Estimates from a network trained on simulations for materials that may not exist (not first-principles results)

Ag₂Cd₃Cs₂GaTe₈Y (space group P1̄, No. 2), at a temperature of 300 K | ML-r2SCAN meta-GGA | isotopically pure lattice thermal conductivity: 0.31 W/mK